# Machine-learning estimates (not first-principles results)

According to ML-r²SCAN, FrRb3Au4 (R-3m) has a pressure coefficient of the band gap dE_g/dP of -122 meV/GPa.
According to ML-r2SCAN+rVV10 shifted to the HSE06 gap, C16Li12N2MnO8S4 (P-1) has a direct absorption edge (α = 10 μm⁻¹) of 4.2 eV.
At the ML-r2SCAN+rVV10 shifted to the HSE06 gap level, B2Te3 (Imm2) shows a long-wavelength refractive index of 3.2.
According to ML-r2SCAN+SOC, K5InAgAuBr5 (Cc) has a spin splitting of the conduction band of 3 meV.
At the ML-r²SCAN level, VMo7PdAu3 (P4_2mc) shows a λ × ρ0 of 14 ×10⁻¹⁶ Ω m².
At the ML-r²SCAN level, Ba2Mo2N5 (C2/m) shows a root mean square (RMS) electron velocity on the Fermi surface of 3.3 ×10⁵ m/s.
At the ML-r2SCAN+rVV10 level, FrOsCl6 (C2/c) shows a mass density of 4.6 g/cm³.
According to ML-r²SCAN, Mn15Co5Ge5C6 (P3) has a μ0M of 0.73 T.
At the ML-r2SCAN+U level, SrTe3(As2O7)2 (P21/c) (at 300 K) shows a κph with boundary scattering for 100 nm grains of 1.2 W/m·K.
According to ML-r²SCAN, Gd2FeGaO6 (P31m) has a Young's modulus of 189 GPa.
At the ML-r²SCAN level, Y2Rh4SbP3 (P-4m2) shows a real part of the dielectric constant at a wavelength of 633 nm of 3.
At the ML-r²SCAN level, Pd2InSn (P4/mmm) shows a reflectivity at the dip of 54 %.
According to ML-r²SCAN, ZrInMo14 (P-31m) has a 700–1350 nm absorption cross section per volume of a sphere in water in the small-particle limit of 3.2 μm²/μm³.
According to ML-r²SCAN, RaSrW2O8 (I-4m2) has an estimated V(∂Eg^dir/∂V) of -0.5 eV.
According to ML-r²SCAN, MgRu5Fe4 (P4/mmm) has a largest on-site spin moment (sphere-integrated) of 3.1 μB.
According to ML-r²SCAN, Mg2Sb5 (Pmmn) has an imaginary dielectric function ε2 (interband only) at 2 eV of 23.